Surrogate-model predictions (not simulated directly)

1. orthorhombic RhPdAgCu4Mg (Cmmm): ML-r2SCAN meta-GGA interband ε2 (5 eV) 5.4
2. orthorhombic TaZrSi (Pnma): ML-r2SCAN meta-GGA interband ε2 (5 eV) 10
3. orthorhombic Ca6TiTe3Pt2 (Ibam): ML-r2SCAN+rVV10 interband ε2 (5 eV) 7.1
4. cubic TaPd2La6 (Fm-3m): ML-r2SCAN meta-GGA interband ε2 (5 eV) 5.8
5. rhombohedral V2MnGa2S6 (R32): ML-r2SCAN+rVV10 interband ε2 (5 eV) 9
6. tetragonal CoMn2MoN (P4/mmm): ML-r2SCAN meta-GGA interband ε2 (5 eV) 9
7. Hf2Co2Au (Immm): ML-r2SCAN meta-GGA interband ε2 (5 eV) 9
8. cubic RhIrNi2Sc8 (F-43m): ML-r2SCAN meta-GGA interband ε2 (5 eV) 8.0
9. tetragonal AgRuYP (P4/nmm): ML-r2SCAN meta-GGA interband ε2 (5 eV) 7.5
10. rhombohedral HfSc2B6 (R-3m): ML-r2SCAN meta-GGA interband ε2 (5 eV) 8.0
11. hexagonal Y5Ge3C (P63/mcm): ML-r2SCAN meta-GGA interband ε2 (5 eV) 9
12. monoclinic Hf2Rh2Si7 (C2/m): ML-r2SCAN meta-GGA interband ε2 (5 eV) 13
13. orthorhombic Au5TiMg4 (Pmmm): ML-r2SCAN meta-GGA interband ε2 (5 eV) 4.2
14. triclinic Ti2Si9Ag (P-1): ML-r2SCAN meta-GGA interband ε2 (5 eV) 12
15. Sc3PtZnN (P4): ML-r2SCAN meta-GGA interband ε2 (5 eV) 9
16. orthorhombic ordered Ga0.375Al0.625 (Cmmm): ML-r2SCAN meta-GGA interband ε2 (5 eV) 1.0
17. monoclinic Sn3MgLa5 (P21/m): ML-r2SCAN meta-GGA interband ε2 (5 eV) 7.2
18. orthorhombic PtTh (Immm): ML-r2SCAN meta-GGA interband ε2 (5 eV) 11
19. orthorhombic InZnAuMg (Pmmm): ML-r2SCAN meta-GGA interband ε2 (5 eV) 2.2
20. monoclinic NiCu3La4C5 (C2/m): ML-r2SCAN meta-GGA interband ε2 (5 eV) 5.9
21. monoclinic Sr11Zn2SbPd2 (Pc): ML-r2SCAN meta-GGA interband ε2 (5 eV) 2.7
22. hexagonal Sn2Hf6B (P-62m): ML-r2SCAN meta-GGA interband ε2 (5 eV) 10
23. hexagonal AuHfP (P63/mmc): ML-r2SCAN meta-GGA interband ε2 (5 eV) 10
24. monoclinic Cu6Zn9Al7La3 (Cm): ML-r2SCAN meta-GGA interband ε2 (5 eV) 7.0